Output of a DFT surrogate:

[ML-r²SCAN+U] orthorhombic Sr6Fe4O13 in Cmmm, #65: E(VB) − E(VB−1) in the spin channel of the valence-band maximum = 0.065 eV
[ML-r²SCAN+rVV10] monoclinic ordered GdBr0.5Cl2.5 in Pm, #6: E(VB) − E(VB−1) in the spin channel of the valence-band maximum = 0.075 eV
[ML-r2SCAN] orthorhombic ZnNi3O4 in Cmmm, #65: E(VB) − E(VB−1) in the spin channel of the valence-band maximum = 0.012 eV
[ML-r²SCAN+U+rVV10] tetragonal (NH4)2Mn3F8 in P4bm, #100: E(VB) − E(VB−1) in the spin channel of the valence-band maximum = 0.026 eV